# Predictions of a model fitted to DFT for materials that may not exist (not first-principles results)

Nb6CrCo2N11 (P4/m) by ML-r2SCAN -> shear modulus 145 GPa